Surrogate-model predictions

Formula; Symmetry; System; Method; Remark; Result
α-Al2O3; R-3c; Ga on Al's site next to Sb on Al's site; ML-DFT-HSE06; -; complex binding energy for neutral defects (isolated defects minus complex) 0.11 eV
monoclinic HfO2; P21/c; As on Hf's site next to Ba on Hf's site; surrogate DFT-HSE06; -; complex binding energy for (As_{Hf}–Ba_{Hf})⁻¹ from As_{Hf}⁺¹ + Ba_{Hf}⁻² (isolated defects minus complex) 1.37 eV
4H-silicon carbide; -; H-Al pair (H_{C}–Al_{Si}); ML-predicted DFT-HSE06; shallow levels aren't counted; charge-state transition level (−1/−2) under the CBM 1.17 eV